Machine-learning estimates, not calculations

Within ML-estimated HSE06, the Lu$_{\mathrm{Hf}}$–N$_{\mathrm{O}}$ pair in monoclinic HfO$_{2}$ (remark: shallow levels aren't counted) is found to have a (2+/+) thermodynamic transition level above the valence band edge of 1.53 eV. Within ML-r2SCAN, Vac$_{\mathrm{C}}$-mediated O$_{\mathrm{C}}$ diffusion in 3C-SiC (space group F-43m, no. 216) (charge state 0) is found to have a migration barrier of 4.02 eV. The Hf$_{\mathrm{In}}$–Mn$_{\mathrm{Ga}}$ pair in monoclinic InGaZnO$_{4}$ (space group P2/m, no. 10) (ordered alloy) was studied in ML-HSE06, where its binding energy (E$_{F}$ at midgap, positive = bound) equals 0.15 eV. Within estimated HSE06, the Ba$_{\mathrm{Ga}}$–Vac$_{\mathrm{Ga}}$ pair in zinc-blende GaP is found to have a binding energy ((Ba$_{\mathrm{Ga}}$–Vac$_{\mathrm{Ga}}$)′′ from Ba$_{\mathrm{Ga}}$′ + Vac$_{\mathrm{Ga}}$′, positive = bound) of 1.17 eV. Within estimated HSE06, the Cu$_{\mathrm{Ga}}$–O$_{\mathrm{i}}$ pair in wurtzite GaN is found to have a binding energy (E$_{F}$ at midgap, positive = bound) of 0.63 eV. A vacancy of Si next to interstitial C in alpha-quartz SiO2 (space group P3221) was studied in surrogate HSE06, where its binding energy ((Vac$_{\mathrm{Si}}$–C$_{\mathrm{i}}$)′′′ from Vac$_{\mathrm{Si}}$′′′ + C$_{\mathrm{i}}^{×}$, positive = bound) equals 3.98 eV. Migration of the hydrogen interstitial in fcc Pt (space group Fm-3m, no. 225) was studied in ML-estimated r2SCAN, where its migration barrier equals 0.58 eV. The Sc$_{\mathrm{Si}}$–Sr$_{\mathrm{Si}}$ pair in β-Si$_{3}$N$_{4}$ was studied in surrogate HSE06 (remark: shallow levels aren't counted), where its (2-/3-) thermodynamic transition level above the valence band edge equals 2.89 eV. The S$_{\mathrm{O}}$–Sr$_{\mathrm{Ga}}$ pair in monoclinic Ga$_{2}$O$_{3}$ was studied in estimated HSE06, where its binding energy (neutral defects, positive = bound) equals 0.8 eV. Within ML-estimated HSE06, the Pd$_{\mathrm{Ge}}$–Vac$_{\mathrm{Si}}$ pair in zinc-blende SiGe (ordered alloy) (remark: shallow levels aren't counted) is found to have a (-/2-) thermodynamic transition level above the valence band edge of 0.64 eV. Within surrogate HSE06, Lu on Ga's site next to Si on Ga's site in zinc-blende GaAs (space group F-43m) is found to have a binding energy (neutral defects, positive = bound) of 0.06 eV. Within ML-estimated HSE06, the Ga$_{\mathrm{C}}$–Ge$_{\mathrm{C}}$ pair in cubic diamond (C) (remark: shallow levels aren't counted) is found to have a (+/0) thermodynamic transition level above the valence band edge of 2.21 eV. Within estimated HSE06, Sr on Y's site next to interstitial N in cubic Y2O3 (space group Ia-3) is found to have a binding energy ((Sr$_{\mathrm{Y}}$–N$_{\mathrm{i}}$)′′′ from Sr$_{\mathrm{Y}}$′ + N$_{\mathrm{i}}$′′, positive = bound) of -0.4 eV. Within ML-estimated HSE06, the Li$_{\mathrm{Si}}$–Vac$_{\mathrm{Si}}$ pair in sinoite (Si$_{2}$N$_{2}$O) is found to have a binding energy ((Li$_{\mathrm{Si}}$–Vac$_{\mathrm{Si}}$)′′′′′ from Li$_{\mathrm{Si}}$′′′ + Vac$_{\mathrm{Si}}$′′, positive = bound) of -1.65 eV. The O$_{\mathrm{P}}$–Zr$_{\mathrm{In}}$ pair in ZB InP was studied in ML-estimated HSE06 (remark: shallow levels aren't counted), where its (2+/+) thermodynamic transition level above the valence band edge equals 0.78 eV. Within ML-HSE06, a vacancy of B next to interstitial Cr in h-BN (space group P63/mmc) (remark: shallow levels aren't counted) is found to have a (-/2-) thermodynamic transition level above the valence band edge of 5.46 eV.